Estimates, from a fitted model

Columns: ML-estimated bulk modulus B [GPa]; ML-estimated mean atomic volume [Å³]; ML-estimated highest zone-centre phonon frequency [cm⁻¹]
CoTe (cobalt monotelluride) is 81, 17.90, 236
InLu2O6Sc is 168, 13.05, 664
Sc0.27Zr0.73F3.3 is 65, 15.04, 643
KCl3 (potassium trichloride) is 11.1, 28.1, 384
AlCu2Mg is 96, 14.20, 319
Ni0.05Nb0.1Zr0.9Te3 is 38.5, 29.0, 231
C2/c DySb3S9 is 31.4, 24.0, 403
Ag2Cu2O4Sr is 80, 13.94, 599
Zn3Ru2O7 is 190, 10.74, 674
Ge2O5Zn (P-1, no. 2) is 157, 10.59, 881
AlC2Hf3 is 170, 15.14, 613
Co3Sb is 133, 13.34, 255
Br6FeRb4 is 15.5, 35.5, 177
InNb is 129, 19.69, 208
Cr2F2O8PbV2 (C2/m, no. 12) is 74, 12.89, 931
AlAs0.07Sb0.93 is 58, 28.5, 343
Ca2O4V is 145, 11.89, 685
CaGaN2Na (C2/m, no. 12) is 93, 13.69, 608
MnS3Te is 35.2, 22.9, 380
CeIn5Ni is 74, 23.0, 198
CoFe4GdO11Ti2 is 172, 10.75, 719
Ir2Sn (Immm, no. 71) is 236, 15.84, 217
Ge3SrW is 91, 20.4, 275
Zr1.84Ti0.16Co is 107, 18.27, 232